Rough figures, taken from calculations and perturbed at random

[approximate HSE06] monoclinic hafnium oxide, Mg-Sn pair (Mg_Hf–Sn_Hf) (remark: the host may rearrange around Mg_Hf–Sn_Hf(+1); a lower state of Mg_Hf–Sn_Hf(+1) may be missing): ε(1+/0) − Ev = 0.52 eV
[approximate HSE06] α-alumina [R-3c], C-F pair (C_O–F_O) (remark: C_O–F_O(-1) has rearranged away from the named sites): ε(1−/3−) − Ev = 7.23 eV